Estimates for ideal, clean interfaces

formula	method	remark	work of separation per unit area [J m⁻²]
tetragonal Mo2B(001) covered by cubic Ir(100)	estimated r2SCAN+rVV10	-	7.02
hexagonal CdSe(11-20) covered by B20 PdGa(110)	estimated r2SCAN+rVV10	this method failed a lab check: work of separation	0.95
P63/mmc PtSb(10-10) on P6/mmm YSi2(10-10)	estimated r2SCAN+rVV10	-	1.52
tetragonal CrO2(100) covered by hexagonal BaAg5(10-10)	estimated r2SCAN+rVV10	-	2.33
tetragonal Cu2ZnSiTe4(001) covered by rock-salt NdS(100)	estimated r2SCAN+rVV10	this method failed a lab check: work of separation	1
tetragonal Ta2Se(001) covered by fcc Th(100)	estimated r2SCAN+rVV10	-	1.4
orthorhombic InOF(101) covered by cuprite Cu2O(110)	estimated r2SCAN+rVV10	-	0.87
X1-La2SiO5(10-1) covered by orthorhombic BaTiO3(100)	estimated r2SCAN+rVV10	-	1.47
scheelite-type CaZnF4(001) covered by bcc K(110)	estimated r2SCAN+rVV10	this method failed a lab check: work of separation	0.42
I4/mcm Ta2B(001) on Pm-3m HoHg(100)	estimated r2SCAN+rVV10	-	3.47
Pm-3m Ni3Ge(100) on Im-3m Na(110)	estimated r2SCAN+rVV10	-	1.64
R-3m NaHoS2(10-14) on Pm-3m BaSnO3(100)	estimated r2SCAN+rVV10	-	1.88